Surrogate-model predictions

surrogate r2SCAN+rVV10 run on Pm-3n V3Sn(111) on R-3m KErS2(0001) (remark: this method failed a lab check: work of separation) finished: ideal work of separation = 0.43 J m⁻²
surrogate r2SCAN+rVV10 run on SrCaSi(100) with a BaMg₂Sb₂(10-11) overlayer finished: ideal work of separation = 0.97 J m⁻²
surrogate r2SCAN+rVV10 run on Mg₄Nb₂O₉(0001) with a lutetium orthovanadate (110) overlayer finished: ideal work of separation = 0.85 J m⁻²
surrogate r2SCAN+rVV10 run on cesium bromide (110) with a magnesium germanide (110) overlayer finished: ideal work of separation = 0.54 J m⁻²
surrogate r2SCAN+rVV10 run on P63mc CdBr2(0001) [4H polytype] on R-3m NaHF2(01-12) finished: ideal work of separation = 0.17 J m⁻²
surrogate r2SCAN+rVV10 run on Pm-3m YPd3(110) on P6/mmm LaCu2(10-11) finished: ideal work of separation = 3.32 J m⁻²
surrogate r2SCAN+rVV10 run on Cmcm CaAg(010) on Cmcm ScGe(010) finished: ideal work of separation = 1.28 J m⁻²
surrogate r2SCAN+rVV10 run on Cr₃C(011) with a SrSn(111) overlayer finished: ideal work of separation = 2.24 J m⁻²
surrogate r2SCAN+rVV10 run on SrGa₂Te₄(010) with an iridium(111) overlayer (remark: this method failed a lab check: work of separation) finished: ideal work of separation = 1.11 J m⁻²
surrogate r2SCAN+rVV10 run on V₃B₂(110) with a nickel nitride (0001) overlayer finished: ideal work of separation = 5.93 J m⁻²
surrogate r2SCAN+rVV10 run on cesium(110) with a dysprosium(10-10) overlayer finished: ideal work of separation = 0.54 J m⁻²
surrogate r2SCAN+rVV10 run on Sr(111) on MgSiN2(100) (β-NaFeO2 structure) (remark: this method failed its lab check) finished: ideal work of separation = 1.64 J m⁻²
surrogate r2SCAN+rVV10 run on indium monosulfide (100) with a cobalt(II,III) oxide (110) overlayer finished: ideal work of separation = 0.97 J m⁻²
surrogate r2SCAN+rVV10 run on barium stannate (100) with a lanthanum monoselenide (100) overlayer (remark: this method failed a lab check: work of separation) finished: ideal work of separation = 3.65 J m⁻²
surrogate r2SCAN+rVV10 run on manganese arsenide (10-11) with a copper(110) overlayer finished: ideal work of separation = 2.34 J m⁻²
surrogate r2SCAN+rVV10 run on Im-3m Nb(110) on Pcca BiGaO3(001) (remark: this method failed a lab check: work of separation) finished: ideal work of separation = 2.15 J m⁻²
surrogate r2SCAN+rVV10 run on TiPtGe(110) with a ditantalum nitride (11-2-1) overlayer (remark: this method failed a lab check: work of separation) finished: ideal work of separation = 3.5 J m⁻²
surrogate r2SCAN+rVV10 run on P63/mmc Ti2AlC(0001) on P4/mbm Mo3B2(100) finished: ideal work of separation = 4.9 J m⁻²
surrogate r2SCAN+rVV10 run on P63/mmc Nb4AlC3(0001) on Fm-3m Na2S(111) (remark: this method failed a lab check: work of separation) finished: ideal work of separation = 0.84 J m⁻²
surrogate r2SCAN+rVV10 run on Cu₂HgSiTe₄(110) with a silver indium selenide (110) overlayer finished: ideal work of separation = 0.68 J m⁻²
surrogate r2SCAN+rVV10 run on gallium(II) sulfide (0001) with a silicon(111) overlayer finished: ideal work of separation = 0.33 J m⁻²
surrogate r2SCAN+rVV10 run on ruthenium diarsenide (101) with a zinc telluride (110) overlayer finished: ideal work of separation = 0.96 J m⁻²
surrogate r2SCAN+rVV10 run on zirconium dihydride (101) with a tantalum arsenide (001) overlayer finished: ideal work of separation = 3.04 J m⁻²
surrogate r2SCAN+rVV10 run on AlGaN₂(100) [wurtzite (11-20)] with a rhombohedral gallium oxide (01-12) overlayer finished: ideal work of separation = 3.64 J m⁻²
surrogate r2SCAN+rVV10 run on monoclinic hafnium oxide (11-1) with a niobium phosphide (001) overlayer (remark: this method failed a lab check: work of separation) finished: ideal work of separation = 2.31 J m⁻²
surrogate r2SCAN+rVV10 run on titanium aluminum carbide 312 (0001) with a tantalum diboride (10-11) overlayer finished: ideal work of separation = 4.51 J m⁻²
surrogate r2SCAN+rVV10 run on sodium bromide (100) with a calcium sulfide (100) overlayer finished: ideal work of separation = 0.76 J m⁻²
surrogate r2SCAN+rVV10 run on P42/mnm GeO2(100) on Pm-3m KMgF3(110) finished: ideal work of separation = 0.34 J m⁻²
surrogate r2SCAN+rVV10 run on Pm-3m VTc(100) on P4/nmm HfSiS(001) finished: ideal work of separation = 2.23 J m⁻²
surrogate r2SCAN+rVV10 run on Pmc21 AlInN2(100) [wurtzite (11-20)] on P4/nmm PrSF(001) finished: ideal work of separation = 1.92 J m⁻²
surrogate r2SCAN+rVV10 run on titanium nickel tin (110) with a rubidium selenide (110) overlayer finished: ideal work of separation = 1.06 J m⁻²
surrogate r2SCAN+rVV10 run on lithium(100) with a TbZn(110) overlayer finished: ideal work of separation = 1.46 J m⁻²